Neural-network predictions for possibly hypothetical materials (not simulated directly).

ML-HSE06+SOC run on junction between InP and In₀.₅₆₂₅Al₀.₂₅Ga₀.₁₈₇₅As on a (001) InAs substrate (remark: this method failed a lab check) finished: band offset CBM(In₀.₅₆₂₅Al₀.₂₅Ga₀.₁₈₇₅As) − CBM(InP) = -0.1 eV
ML-r2SCAN with HSE06 band edges run on In₂AsP(001) with a TaPd₃ overlayer (remark: this method failed a lab check) finished: electron injection barrier = 0.0 eV
ML-r2SCAN+rVV10 with HSE06 band edges run on ML MoSSe (S side down) supported on Td-MoTe₂ (remark: this method failed a lab check) finished: electron injection barrier = 0.4 eV
ML-r2SCAN+rVV10 run on Zn₃Sb₂As₄ (P2₁) finished: valence-band hole effective mass = 0.4 mₑ